{"formula": "Zr2Cu8Ag5Au5", "sg": "No. 25", "xc": "ML-r²SCAN", "formation energy [eV/atom]": -0.1}
{"formula": "LuSI homobilayer", "xc": "ML-r2SCAN+rVV10", "remark": "this method failed a lab check", "work of separation [J/m²]": 0.22}
{"formula": "amorphous Al61Ca32Si7 oxide", "xc": "ML-r²SCAN", "remark": "a learned potential made the glass", "static dielectric constant": 9}
{"formula": "Ba2SrTa2N4", "sg": "No. 12", "xc": "ML-PBEsol + spin-orbit coupling", "phonon-limited resistivity at 300 K [μΩ cm]": 69}
{"formula": "β-TeO3 (0001) covered by PbFCl-type NdSF (001)", "xc": "ML-r2SCAN+rVV10 with HSE06 band edges", "remark": "4f levels left out", "valence offset (film less substrate) [eV]": 1.9}
{"formula": "non-crystalline Si0.5Ca0.5O1.25N0.17", "xc": "ML-r2SCAN+rVV10", "remark": "a learned potential made the glass", "density [g/cm³]": 2.9}
{"formula": "Li4ZrGa6Al9", "sg": "No. 166", "xc": "ML-r²SCAN", "formation energy [eV/atom]": -0.2}
{"formula": "Li3LuN2 (111)", "sg": "No. 206", "case": "from the bulk band edges", "xc": "ML-HSE", "ionization energy [eV]": 3.2}
{"formula": "La3InO6", "sg": "No. 36", "case": "Mg substitutional on In", "xc": "ML-DD-RSH-CAM", "remark": "further charges may be stable", "transition level above valence band (0/-1) [eV]": 1.9}
{"formula": "GaTa3 (110)", "sg": "No. 225", "xc": "ML-RPBE", "adsorption energy of C by RPBE [eV]": 0.6}
{"formula": "W3OsSe8", "sg": "No. 187", "case": "neutral W vacancy, W-rich", "xc": "ML-r2SCAN+rVV10", "formation energy [eV]": 5.3}
{"formula": "BaCaGe", "sg": "No. 62", "case": "O substitutional on Ge", "xc": "an ML model of the study of a defect (r2SCAN, against HSE06's band edges)", "remark": "further charges may be stable", "defect's formation energy in mid-gap, under the growth that favours it [eV]": 1.4}
{"formula": "BaAu2GeS4", "sg": "No. 23", "xc": "ML-r2SCAN and r2SCAN+rVV10", "electronic permittivity": 6.3}
{"formula": "Rb2TaSe2S", "sg": "No. 12", "xc": "ML-HSE", "predicted band gap [eV]": 1.8}
{"formula": "junction between KNbO3 and Ba0.5Sr0.5Hf0.25Ti0.75O3 on La0.5Bi0.5LuO3(001)", "xc": "an ML model of a dielectric-dependent hybrid + spin-orbit coupling", "remark": "this method failed a lab check", "hole barrier from the first layer into the second [eV]": 0.1}
{"formula": "Rb3Mn2I7", "sg": "No. 139", "xc": "ML-r2SCAN+U+rVV10", "mean electron effective mass [m_e]": 0.9}
{"formula": "SrAc2FeTeO7", "sg": "I4mm", "xc": "ML-r2SCAN+U", "shear modulus [GPa]": 45}
{"formula": "Sm/InAlP2 (110)", "xc": "ML-r²SCAN", "interface energy [J/m²]": -3.0}
{"formula": "non-crystalline Hf0.91Sr0.09O0.92N0.66", "xc": "ML-r²SCAN", "remark": "a learned potential made the glass", "static dielectric constant": 22}
{"formula": "Pnma PdGe(101) on P63/mmc BN(0001)", "xc": "ML-r2SCAN+rVV10 with HSE06 band edges", "remark": "this method failed a lab check", "electron barrier [eV]": 3.1}
{"formula": "1L-ZrS3 supported on Pt3Sn (111)", "xc": "ML-r2SCAN+rVV10 with HSE06 band edges", "remark": "this method failed a lab check", "electron barrier [eV]": 0.2}
{"formula": "1L-MoS2 supported on Pt (100)", "xc": "ML-r2SCAN+rVV10 with HSE06 band edges", "remark": "this method failed a lab check", "electron barrier [eV]": 0.9}
{"formula": "Zr6Ir5Sc", "sg": "No. 10", "xc": "ML-r²SCAN", "predicted band gap [eV]": 0.0}
{"formula": "In3AlN4 (110)", "sg": "No. 215", "xc": "an ML model of the study of adsorption in HSE06+D4 (starting from r2SCAN+rVV10's structures)", "adsorption energy of S by HSE06+D4 [eV]": -0.9}